ML-r2SCAN gives a (111)-oriented surface of tetragonal Nd2CuO4 [I4/mmm, No. 139] (from the bulk band edges) (remark: 4f levels left out) an ionization potential of 5.1 eV. ML-r2SCAN predicts that the neutral point defect Va_N in hexagonal Sr6SnSbN2 [P-6m2, No. 187] (in the nitrogen-rich limit) has an E_form of 1.0 eV. ML-r2SCAN+rVV10 with HSE06 band edges predicts that monolayer GaTe on Nb(110) (remark: this method failed a lab check) has an n-SBH of 0.6 eV. ML-r2SCAN+rVV10 gives ZrLaON glass (20.5 at.% Zr, 19 at.% La, 42.3 at.% O and 18.1 at.% N) (remark: a learned potential made the glass) an energy of formation ΔEf of -3.1 eV per atom. ML-r2SCAN with hybrid band edges predicts that the Nd0.7Hf0.3O1.41N0.16/4H-SiC insulator-semiconductor interface (remark: a learned potential made the glass; this method failed a lab check; 4f levels left out) has a conduction band offset (barrier for electrons) of 0.2 eV. ML-r2SCAN+rVV10 gives a (01-15)-oriented surface of rhombohedral As [R-3m, No. 166] a work function Φ of 4.5 eV. ML-r2SCAN gives Ba3Sc2TeO9 [P63mc] an electron band mass of 1.2 m_0. ML-PBEsol gives tetragonal BaGa4Si3 [P4/mmm, No. 123] a predicted E_gap of 0.0 eV. ML-r2SCAN gives hexagonal Ti21V2CrB15 [P6/mmm, No. 191] a bulk modulus B of 176 GPa. ML-r2SCAN predicts that orthorhombic Y3MgZn6PdPt4 [Pmm2, No. 25] has a rigidity modulus of 31 GPa. ML-HSE06 + SOC predicts that the Ga0.5625In0.4375P/GaP0.6875As0.3125 heterojunction, (001) orientation, at the in-plane lattice constant of In0.25Ga0.75As (remark: this method failed a lab check) has a hole barrier from In0.4375Ga0.5625P into GaAs0.3125P0.6875 of -0.3 eV. ML-r2SCAN+rVV10 predicts that Ni3GeS4 [C2] has a predicted E_gap of 0.0 eV.